Machine-learning estimates for materials that may not exist (not first-principles results):

Pd1 S1 (P42/m, no. 84), nitrogen substituting for sulfur (N_S) / ML-DD-RSH-CAM (remark: further charges may be stable) / (0/-) acceptor level above the valence band 0.67 eV
B1 Bi2 Hf2(01-12) surface (R-3m, no. 166) / ML-RPBE / RPBE ΔE_ads(*H) -0.24 eV
B6 Nb1 Ti2(0001) surface (R-3m, no. 166) / ML-r2SCAN meta-GGA / surface energy γ 3.34 J/m²
MgY on β-Ga2O3(001) / ML-r²SCAN with HSE06 band edges (remark: this method failed a lab check) / electron injection barrier -0.10 eV
amorphous Al36Ni34Si30 oxynitride with 44% N / ML-r²SCAN+rVV10 (remark: a learned potential made the glass) / formation energy -1.90 eV atom⁻¹
Zr4In2Ga3 (P-31m), neutral Zr vacancy, Zr-rich / ML-r2SCAN meta-GGA / formation energy E_f 2.23 eV
FeGa4 (P4/mmm), (110) surface / ML-r2SCAN meta-GGA / surface energy γ 0.93 J/m²
In0.4375Ga0.5625As/GaAs0.375Sb0.625 interface, pseudomorphic on In0.8125Al0.1875As(001) / ML-HSE06+SOC (remark: this method failed a lab check) / valence-band offset (In0.4375Ga0.5625As minus GaAs0.375Sb0.625) -0.34 eV